Properties predicted by machine learning for known or invented materials

compound	symmetry	method	density of states at the Fermi energy [per eV per atom]
Sc2Ta4Al3C3	#15	ML-r2SCAN	0.434
InTiSb2	#186	ML-r2SCAN	0.483